Properties predicted by machine learning for materials that may not exist (not first-principles results)

monoclinic SrGa₂As₂ (P2₁/c) was studied in ML-r2SCAN+rVV10, where its formation energy equals -0.77 eV per atom.

Within ML-r2SCAN+rVV10, amorphous Ti63In29Se8 oxide (remark: a learned potential made the glass) is found to have a formation energy of -2.81 eV per atom.

bcc W (111)/SnO₂ (100) was studied in ML-r2SCAN+rVV10 with HSE06 band edges (remark: this method failed a lab check), where its n-type barrier height equals -0.42 eV.

Within ML-r²SCAN, the interface between Al₃Mn and amorphous SiO₂ (remark: a learned potential made the glass; this method failed a lab check) is found to have a Φm,eff of 3.91 eV.

triclinic Li₃Cd₄Ge₂I₆Cl₉ (P1̄) was studied in ML-r2SCAN+rVV10, where its formation energy equals -1.18 eV per atom.

Within ML-r2SCAN with HSE06 band edges, a Va_Cl center in hexagonal chlorapatite Ca₅(PO₄)₃Cl (optimal growth conditions for forming the defect) (remark: further charges may be stable) is found to have a formation energy with the Fermi level at midgap of 0.20 eV.

Fm-3m Ac(111) on P4/nmm PbBrF(001) was studied in ML-r2SCAN+rVV10 (remark: this method failed a lab check), where its work of separation equals 1.07 J m⁻².

trigonal KLaYPt₆ (P3̄m1) was studied in ML-r²SCAN, where its modulus of rigidity equals 37.9 GPa.

cubic Tb₄Ru₃Pt₉ (Pm3̄m) was studied in ML-r²SCAN, where its modulus of rigidity equals 76 GPa.

Within ML-r²SCAN, tetragonal RbKAgO(NO₃) (P4) is found to have a B0 of 27.6 GPa.

The (210) surface of LaYSb4Au (P-4m2) was studied in ML-r2SCAN+rVV10, where its work function Φ equals 4.27 eV.

Within ML-r2SCAN with HSE06 band edges, an O_As center in orthorhombic Ca₃B₂As₄ (Pnnm) (remark: further charges may be stable) is found to have a donor level (+/0) above Ev of 1.25 eV.